Estimates from a network trained on simulations for known or invented materials (not simulated directly).

hexagonal Hf2ZnC (space group No. 194), one hafnium and one zinc atom with their lattice sites swapped, charge: 0
functional: ML-DFT-r2SCAN
formation energy of a close antisite pair: 3.34 eV

triclinic Cu2WO4 (space group No. 2), C_O, at the allowed chemical potentials that minimize its formation energy
functional: ML-r2SCAN with HSE06 band edges
remark: further charges may be stable
defect formation energy at mid-gap: 5.22 eV

SiTe8As4 (space group Pm)
functional: ML-DFT-PBEsol
estimated band-gap energy: 0.00 eV

amorphous BN0.27O1.09–4H-SiC interface
functional: ML-r2SCAN with hybrid band edges
remark: a learned potential made the glass; this method failed a lab check
conduction band step from the semiconductor to the insulator: 3.52 eV